Estimates, from a fitted model

For each compound: ML-estimated energy gap [eV]; ML-estimated melting temperature T_m [kelvin]; ML-estimated thermal conductivity [W m⁻¹ K⁻¹]
Al₃Si₆P₂N₉: 3.91 1943 15
PdTa2.98Nb0.02O9: 2.37 1876 4.1
Zn₀.₉₉Cd₀.₀₁Al₂Se₄: 3.41 1530 3.1
Rb0.2K3.8CdI6 (P4/mnc): 4.00 735 0.42
K₂Al₄CuTe₈: 1.70 1047 0.9
Ca3GaSb3: 0.71 1355 1.5
La₃Mo(ClO₂)₃: 3.36 1610 1.6
GaTe₀.₅Se₀.₅ (C2/m): 1.75 1129 7.4
BaTa₂WN₆: 1.68 1934 3.6
Fe₂O₂.₈₆F₀.₁₄: 2.19 1691 8
Mn₀.₆Cd₀.₄O: 2.57 1707 4.4
K(VS₂)₂: 0.43 1246 1.5
Zn₀.₉₆Se₀.₀₄O: 3.23 1957 15
Rb3CdCl5: 5.27 850 0.9
Fe₀.₈Mn₀.₂F₂: 5.68 1284 2.9
Li₂SnI₀.₂₇Cl₅.₇₃: 3.49 629 1.1
Ba₀.₉₅Sr₀.₀₅NiO₃: 1.47 1573 3.4
Nd₃ScW₂O₁₀: 0.98 2130 2.6
Hf0.33Ti0.67Se2: 0.18 1428 2.7
BaNb₂As₂O₁₁: 3.37 1454 2.1
BaCaNiN2: 1.00 1482 3.1
Nb₂Ni₃O₈: 2.75 1879 3.3
SiNb₂S₄: 0.82 1604 4.5
Rb₂ZrGe₃O₉: 4.99 1567 2.1